Rough figures, taken from calculations and perturbed at random

| Compound | Case | Method | Neutral-state association energy [eV] |
|---|---|---|---|
| crystalline InGaZnO4, with Ga and Zn ordered in rows | 1NN complex of substitutional N on the O site with substitutional Al on the Ga site | approximate HSE06 | -0.22 |